Calculated results with some random noise added

approximate HSE06 predicts that F on O's site next to a vacancy of Zr in HfZrO4 (space group Pc) (an ordered alloy) (remark: F_O–v_Zr(+1) can rearrange into a lower defect; the host may rearrange around F_O–v_Zr(+1); F_O–v_Zr can rearrange into a lower defect; v_Zr(0) can rearrange into a lower defect; the host may rearrange around v_Zr(0); v_Zr can rearrange into a lower defect) has a binding energy (positive if they attract) (F_O(+1) + v_Zr(0) → F_O–v_Zr(+1)) of 0.23 eV.
approximate HSE06 predicts that a defect pair of carbon incorporated on the silicon sublattice and boron incorporated on the silicon sublattice (CSi–BSi) in β-silicon nitride has a transition level above valence band (-2/-3) of 5.37 eV.
approximate HSE06 predicts that a defect pair of interstitial hydrogen and an indium monovacancy (H$_{i}$–V$_{In}$) in IGZO (InGaZnO$_{4}$) (space group P2/m) (atomically ordered alloy) (remark: the host may rearrange around v_In–H_i(+1)) has a transition level above valence band (+1/-1) of 1.5 eV.
approximate HSE06 gives a defect pair of an arsenic monovacancy and sulfur incorporated on the arsenic sublattice (VAs–SAs) in ZB gallium(III) arsenide (remark: S_As–v_As can rearrange into a lower defect; v_As can rearrange into a lower defect) a binding energy (positive if they attract) (Fermi level at the valence band's top) of 0.06 eV.
approximate HSE06 predicts that a defect pair of silicon incorporated on the aluminum sublattice and silicon incorporated on the aluminum sublattice (SiAl–SiAl) in theta-aluminium oxide has a binding energy (positive if they attract) (Si_Al(+1) + Si_Al(+1) → Si_Al–Si_Al(+2)) of -0.75 eV.
approximate HSE06 predicts that a defect pair of interstitial lithium and tin incorporated on the silicon sublattice (Li$_{i}$–Sn$_{Si}$) in quartz (silicon dioxide) (space group P3$_{2}$21) (remark: the host may rearrange around Sn_Si–Li_i(-1); the host may rearrange around Li_i(-1)) has a binding energy (positive if they attract) (Sn_Si(0) + Li_i(-1) → Sn_Si–Li_i(-1)) of 4.19 eV.
approximate HSE06 predicts that a defect pair of an oxygen self-interstitial and titanium incorporated on the zirconium sublattice (O$_{i}$–Ti$_{Zr}$) in m-zirconium oxide has a binding energy (positive if they attract) (Fermi level at mid-gap) of 0.55 eV.
approximate HSE06 gives a defect pair of interstitial fluorine and magnesium incorporated on the gallium sublattice (F$_{i}$–Mg$_{Ga}$) in wurtzite gallium(III) nitride (remark: Mg_Ga–F_i can rearrange into a lower defect; F_i can rearrange into a lower defect) a binding energy (positive if they attract) (between neutral defects) of 1.75 eV.